| Compound | Functional | Remark | Reversible work of separation per unit interface area [J/m²] |
|---|---|---|---|
| double-layer Ni<sub>2</sub>PSe<sub>2</sub> | ML-r²SCAN+rVV10 | this method failed a lab check | 0.37 |